Estimates, from a fitted model

ML-estimated dielectric constant
Ca$_4$ErBi$_3$O$_{10}$, 20.2
Tl$_2$H$_2$PtC$_4$N$_4$S (P6$_1$, no. 169), 9.9
Ba2PrTaO6, 40.3
TaMn$_2$InO$_6$, 19.6
SrSi$_2$BaO$_6$, 10.1
PbTi0.54Sn0.46O3, 782
CaZnSeO, 10.9
Ga$_{0.8}$Rh$_{0.2}$PO$_4$, 6.0
CeCO3 (Pnma), 10.7
Sr$_4$LaB$_3$O$_{10}$, 11.2
MgNb$_2$MoO$_8$, 24.0
BeInSiO$_4$(OH) (P2$_1$/c, no. 14), 8.1
Hf3Sr4O10, 27.4
Sr2CaGe2Te7, 13.9
Mg$_{0.64}$Zn$_{0.36}$O, 12.8
Ce$_{0.97}$La$_{0.03}$Br$_3$, 9.5